Estimated by a model fitted to DFT

Calculations on Ni migration by the interstitial mechanism in In2O3 (space group Ia-3) (bixbyite, charge +1) with estimated DFT (r2SCAN) yield a migration barrier of 0.66 eV.